Machine-learning estimates, not calculations

Crystal, Theory, Remark, Work of interfacial separation [J m⁻²]
P63/mmc NbSe2(0001) on Pnma IrGe(001), ML-estimated r2SCAN+rVV10, -, 1.1
P-3m1 Ag2F(01-11) on P4/mmm FeNi(001), ML-estimated r2SCAN+rVV10, -, 2.5
NiSb(10-10) deposited on NaN3(01-12), ML-estimated r2SCAN+rVV10, this method failed a lab check: work of separation, 0.2
AuSn(10-11) deposited on WC(10-10), ML-estimated r2SCAN+rVV10, -, 2.1
NbGe2(10-10) deposited on AlGaAs2(100) [zincblende (110)], ML-estimated r2SCAN+rVV10, this method failed a lab check: work of separation, 1.5
PbTe(100) deposited on CuNbO3(110), ML-estimated r2SCAN+rVV10, -, 0.6
Rh(111) deposited on SrHg(111), ML-estimated r2SCAN+rVV10, -, 2.6
P-31m Ta2N(10-10) on P6422 TaSi2(10-11), ML-estimated r2SCAN+rVV10, -, 3.8
P4/mmm CuAu(001) on Cmcm HfSi2(021), ML-estimated r2SCAN+rVV10, -, 3.2
P-3m1 HfSe2(0001) on I4/mmm Na4OI2(001), ML-estimated r2SCAN+rVV10, -, 0.2
Hf3Te2(001) deposited on cubic SrZrO3(100), ML-estimated r2SCAN+rVV10, this method failed a lab check: work of separation, 0.5
Ti5Si3(10-11) deposited on GeSe(100), ML-estimated r2SCAN+rVV10, this method failed a lab check: work of separation, 2.4
VH2(111) deposited on CaGa2As2(10-14), ML-estimated r2SCAN+rVV10, this method failed a lab check: work of separation, 0.8
Pd3Sn(111) deposited on SrHg(111), ML-estimated r2SCAN+rVV10, -, 2.1
rhombohedral Ga2O3(10-11) deposited on SiO2(001) [I-42d], ML-estimated r2SCAN+rVV10, -, 1.9
Cu(111) deposited on YNbO4(22-1), ML-estimated r2SCAN+rVV10, this method failed a lab check: work of separation, 1